Estimates for ideal, clean interfaces

- Cmc21 K2S3(010) on Fm-3m TmN(100): ML-estimated r2SCAN+rVV10 work of separation 0.6 J/m²
- hexagonal AuSn (10-10) on top of hexagonal LaCu$_2$ (10-11): ML-estimated r2SCAN+rVV10 work of separation 2.3 J/m²